Machine-learning estimates, not calculations

Q: What does ML-estimated HSE06 give for substitutional beryllium on the hafnium site adjacent to substitutional magnesium on the hafnium site (BeHf–MgHf) in o-hafnium(IV) oxide in Pca2_1, #29 (remark: shallow levels aren't counted)?
A: The transition level above valence band (0/-1) is 1.55 eV.

Task: estimate the ML-HSE06 result for substitutional iron on the lanthanum site adjacent to a native lanthanum interstitial (Fe_La–La_i) in hexagonal lanthanum sesquioxide.
Answer: binding energy (positive if they attract) (Fe_La(-1) + La_i(+2) → Fe_La–La_i(+1)) 1.78 eV

Task: estimate the ML-r2SCAN result for La migration by the interstitial mechanism in SiC in P63mc (4H, charge +1).
Answer: migration barrier 2.3 eV

Task: estimate the estimated HSE06 result for substitutional gallium on the oxygen site adjacent to interstitial potassium (Ga_O–K_i) in quartz (silicon(IV) oxide) in P3_221, #154 (remark: shallow levels aren't counted).
Answer: transition level above valence band (+1/0) 3.21 eV

Q: What does surrogate HSE06 give for substitutional germanium on the zirconium site adjacent to interstitial chlorine (Ge_Zr–Cl_i) in monoclinic zirconium(IV) oxide?
A: The binding energy (positive if they attract) (between neutral defects) is 0.75 eV.

Task: estimate the ML-predicted HSE06 result for substitutional fluorine on the arsenic site adjacent to substitutional iron on the gallium site (FAs–FeGa) in zinc-blende gallium monoarsenide in F-43m, #216 (remark: shallow levels aren't counted).
Answer: transition level above valence band (+1/-1) 1.04 eV

Task: estimate the estimated HSE06 result for diffusion of interstitial phosphorus in zinc-blende ZnSe (q = +1).
Answer: migration barrier 0.84 eV

Task: estimate the ML-predicted HSE06 result for substitutional arsenic on the nitrogen site adjacent to substitutional hafnium on the boron site (AsN–HfB) in c-boron nitride.
Answer: binding energy (positive if they attract) (Fermi level at the conduction band's bottom) 0.81 eV

Q: What does estimated r2SCAN give for migration of the Sn_Zn–V_Zn pair in zinc-blende ZnTe (q = -2)?
A: The migration barrier is 1.49 eV.

Task: estimate the ML-HSE06 result for substitutional calcium on the gallium site adjacent to substitutional magnesium on the gallium site (CaGa–MgGa) in zinc-blende gallium monophosphide in F-43m, #216 (remark: shallow levels aren't counted).
Answer: transition level above valence band (-1/-2) 0.39 eV

Task: estimate the estimated HSE06 result for substitutional oxygen on the fluorine site adjacent to interstitial carbon (O_F–C_i) in fluorite calcium difluoride.
Answer: binding energy (positive if they attract) (between neutral defects) 2.28 eV

Task: estimate the surrogate HSE06 result for Ge on Al's site next to Sb on Al's site in wurtzite AlN in P63mc (remark: shallow levels aren't counted).
Answer: transition level above valence band (+1/-1) 4.42 eV

Q: What does ML-HSE06 give for Be on In's site next to a vacancy of In in InGaZnO4 in P2/m (an ordered alloy) (remark: shallow levels aren't counted)?
A: The transition level below conduction band (-3/-4) is 0.73 eV.

Task: estimate the surrogate HSE06 result for substitutional carbon on the gallium site adjacent to interstitial lithium (C_Ga–Li_i) in monoclinic gallium sesquioxide.
Answer: binding energy (positive if they attract) (C_Ga(+2) + Li_i(+1) → C_Ga–Li_i(+3)) 0.03 eV

Task: estimate the ML-estimated HSE06 result for an oxygen substitutional adjacent to interstitial manganese (O_Si–Mn_i) in diamond cubic elemental silicon.
Answer: binding energy (positive if they attract) (O_Si(-1) + Mn_i(0) → O_Si–Mn_i(-1)) 2.14 eV

Task: estimate the ML-estimated HSE06 result for substitutional carbon on the oxygen site adjacent to interstitial vanadium in tetragonal rutile tin(IV) oxide (remark: shallow levels aren't counted).
Answer: transition level below conduction band (+7/+5) 2.26 eV

Task: estimate the estimated r2SCAN result for Ga migration by the interstitial mechanism in BeO in P63mc (wurtzite, charge -1).
Answer: migration barrier 1.05 eV

Task: estimate the estimated r2SCAN result for diffusion of interstitial chlorine in rock-salt magnesium monoxide (q = +1).
Answer: migration barrier 1.43 eV

Q: What does ML-predicted r2SCAN give for migration of the Ge_W–V_W pair in bcc wolfram?
A: The migration barrier is 2.2 eV.

Task: estimate the ML-predicted HSE06 result for interstitial hydrogen adjacent to interstitial sodium (H_i–Na_i) in β-trisilicon tetranitride.
Answer: binding energy (positive if they attract) (H_i(-1) + Na_i(-1) → H_i–Na_i(-2)) 0.03 eV

Task: estimate the ML-predicted r2SCAN result for P migration by the vacancy mechanism in Y2O3 in Ia-3 (bixbyite, on O's site, paired with a vacancy of O, charge +1).
Answer: migration barrier 1.78 eV

Q: What does ML-HSE06 give for substitutional lanthanum on the hafnium site adjacent to the hafnium vacancy (LaHf–VHf) in zircon-type hafnium(IV) silicate?
A: The binding energy (positive if they attract) (between neutral defects) is 1.35 eV.

Task: estimate the surrogate HSE06 result for substitutional arsenic on the oxygen site adjacent to substitutional rhenium on the aluminum site (AsO–ReAl) in alpha-aluminum(III) oxide.
Answer: binding energy (positive if they attract) (As_O(-1) + Re_Al(0) → As_O–Re_Al(-1)) 1.14 eV

Task: estimate the ML-predicted r2SCAN result for migration of the Ca_Ta–V_Ta pair in WC-type tantalum(III) nitride.
Answer: migration barrier 3.81 eV